Neural-network predictions for real and hypothetical materials (not first-principles results)

We ran ML-r²SCAN+rVV10 shifted to the HSE06 gap on Pb5Br2F8 (R3m) and found that its refractive index at 589 nm is 2.05.
When monoclinic Sr6TeSe2S3 (No. 12) is calculated with ML-r²SCAN+rVV10 shifted to the HSE06 gap, the refractive index at 589 nm is 2.29.